Surrogate-model predictions

[ML-r2SCAN+rVV10] trigonal AgScSe2 (10-10)/tetragonal Pr2O2Te (101): interface separation energy = 0.88 J m⁻²
[ML-r2SCAN+rVV10] tetragonal Pd4S (100)/cubic Cu3TaSe4 (110) (remark: this method failed a lab check: work of separation): interface separation energy = 1.54 J m⁻²
[ML-r2SCAN+rVV10] cubic Ir (100)/C15 NdMg2 (110): interface separation energy = 4.27 J m⁻²
[ML-r2SCAN+rVV10] monoclinic Pd5B2 (100)/orthorhombic IrGe (001): interface separation energy = 2.8 J m⁻²